Estimates for ideal, clean interfaces

formula, functional, remark, work of separation [J/m²]
I4/mmm Pa(110) on I4/mmm WSi2(001), surrogate r²SCAN+rVV10, -, 3.77
TiAl(101) on MoO3(100) (molybdite structure), surrogate r²SCAN+rVV10, this method failed a lab check: a work of adhesion's change between two substrates, 3.36
MgAu(110) [Pm-3m] with a Pd7Se4(110) [P2_12_12] overlayer, surrogate r²SCAN+rVV10, -, 2.14
P63/mmc Hf(0001) on P63/mmc Cr2AlC(10-10), surrogate r²SCAN+rVV10, -, 3.29
Ga2O3(01-12) [R-3c] with a ZrSi2(001) [Cmcm] overlayer, surrogate r²SCAN+rVV10, this method failed a lab check: work of separation, 2.01
TiPtGe(100) [F-43m] with an In4Se3(010) [Pnnm] overlayer, surrogate r²SCAN+rVV10, -, 1
SmRh(100) [Pm-3m] with a Ta4AlC3(0001) [P6_3/mmc] overlayer, surrogate r²SCAN+rVV10, -, 4.62
Mg(0001) deposited on MgF2(101), surrogate r²SCAN+rVV10, this method failed a lab check: a work of adhesion's change between two substrates, 0.49
Au(111) [Fm-3m] with a HfB12(110) [Fm-3m] overlayer, surrogate r²SCAN+rVV10, -, 2.73
P63/mmc Ru(10-10) on I41md NbAs(001), surrogate r²SCAN+rVV10, -, 5.33
HfS3(001) [P2_1/m] with a SrCO3(101) [Pnma] overlayer, surrogate r²SCAN+rVV10, -, 0.28
BeO(10-10) [P6_3mc] with a Ca3GeO(121) [Imma] overlayer, surrogate r²SCAN+rVV10, -, 0.79
NdS2(100) [P2_1/c] with an ErAs(100) [Fm-3m] overlayer, surrogate r²SCAN+rVV10, this method failed a lab check: work of separation, 1.48
P4/mmm CuAu(101) on Cmce Ga(111), surrogate r²SCAN+rVV10, -, 2.12
Sr4P2O(001) [I4/mmm] with a ZnS(100) [F-43m] overlayer, surrogate r²SCAN+rVV10, -, 1.39
Fm-3m Cu(110) on Fm-3m MnS(100), surrogate r²SCAN+rVV10, this method failed a lab check: work of separation, 1.55
Cu3Au(100) [Pm-3m] with a Bi2Ru2O7(100) [Fd-3m] overlayer, surrogate r²SCAN+rVV10, -, 1.85
Imm2 Cu2SnTe3(010) on Pm-3m ScAl3(100), surrogate r²SCAN+rVV10, -, 1.26
SrCuAs(0001) [P6_3/mmc] with a FeRh(110) [Pm-3m] overlayer, surrogate r²SCAN+rVV10, this method failed a lab check: work of separation, 1.06
AlInAs2(100) [P-4m2] [zincblende (110)] with a Ba2ZnSb2(010) [Ibam] overlayer, surrogate r²SCAN+rVV10, -, 0.56
LaZn(100) [Pm-3m] with a Zr(10-11) [P6_3/mmc] overlayer, surrogate r²SCAN+rVV10, -, 2.77
Ta(100) [Im-3m] with a LuPd(110) [Pm-3m] overlayer, surrogate r²SCAN+rVV10, -, 3.06
Ba2ZnN2(101) [I4/mmm] with a CdS(10-10) [P6_3mc] overlayer, surrogate r²SCAN+rVV10, -, 1.2
CdAs2(100) [I4_122] with a Hf2N2S(0001) [P-3m1] overlayer, surrogate r²SCAN+rVV10, -, 0.62